Output of a DFT surrogate for real and hypothetical materials.

AgIn4SnSe8 (space group R3m) | ML-r2SCAN+rVV10 | ρ × λ (best axis): 52.6 ×10⁻¹⁶ Ω m²
CaAgAuZn (space group R3m) | ML-r²SCAN | ρ × λ (best axis): 10.2 ×10⁻¹⁶ Ω m²
CaMg3Sn2 (space group C2/m) | ML-r²SCAN | ρ × λ (best axis): 28.1 ×10⁻¹⁶ Ω m²
AgPt3B (space group Immm) | ML-r²SCAN | ρ × λ (best axis): 10.9 ×10⁻¹⁶ Ω m²
Sr4Ca3PPtRhF (space group C2/m) | ML-r²SCAN | ρ × λ (best axis): 31.8 ×10⁻¹⁶ Ω m²
Nd4Cu3Sb8 (space group P-42m) | ML-r²SCAN | ρ × λ (best axis): 15.3 ×10⁻¹⁶ Ω m²
Hf6NiIr5 (space group Cmmm) | ML-r²SCAN | ρ × λ (best axis): 8.9 ×10⁻¹⁶ Ω m²
Ca2AgPd (space group P21/m) | ML-r²SCAN | ρ × λ (best axis): 15.1 ×10⁻¹⁶ Ω m²
Tb4Al2Zn2RuPt3 (space group C2/m) | ML-r²SCAN | ρ × λ (best axis): 12.8 ×10⁻¹⁶ Ω m²
Hf2Ti2C3 (space group C2/m) | ML-r²SCAN | ρ × λ (best axis): 12.7 ×10⁻¹⁶ Ω m²
Ba2NiCuSb2 (space group P-6m2) | ML-r2SCAN+rVV10 | ρ × λ (best axis): 20.6 ×10⁻¹⁶ Ω m²
Hf2TiNi (space group P4/mmm) | ML-r²SCAN | ρ × λ (best axis): 13.3 ×10⁻¹⁶ Ω m²
Sr2MnPt4Ga3 (space group P-4m2) | ML-r²SCAN | ρ × λ (best axis): 17.7 ×10⁻¹⁶ Ω m²
Ca3InAl4 (space group Pmmn) | ML-r²SCAN | ρ × λ (best axis): 23.5 ×10⁻¹⁶ Ω m²
Sr3Cu8 (space group Immm) | ML-r²SCAN | ρ × λ (best axis): 13.1 ×10⁻¹⁶ Ω m²
Sc2GeS (space group R-3m) | ML-r²SCAN | ρ × λ (best axis): 31.9 ×10⁻¹⁶ Ω m²
Se3Zn2In (space group Cmmm) | ML-r²SCAN | ρ × λ (best axis): 22.1 ×10⁻¹⁶ Ω m²
YMg14P (space group Amm2) | ML-r²SCAN | ρ × λ (best axis): 17.3 ×10⁻¹⁶ Ω m²
Ca2LaSe3 (space group Immm) | ML-r2SCAN+rVV10 | ρ × λ (best axis): 22.4 ×10⁻¹⁶ Ω m²
MnGe2Cu6 (space group P-62m) | ML-r²SCAN | ρ × λ (best axis): 11.2 ×10⁻¹⁶ Ω m²
TiRuMnIr (space group Pmmm) | ML-r²SCAN | ρ × λ (best axis): 11.7 ×10⁻¹⁶ Ω m²
Zr7Pd2Ag2 (space group Imm2) | ML-r²SCAN | ρ × λ (best axis): 11.8 ×10⁻¹⁶ Ω m²
BaMgAu2Pd2 (space group P-3m1) | ML-r²SCAN | ρ × λ (best axis): 16.3 ×10⁻¹⁶ Ω m²
CaTi2MnRe3IrC5 (space group P4mm) | ML-r²SCAN | ρ × λ (best axis): 17.8 ×10⁻¹⁶ Ω m²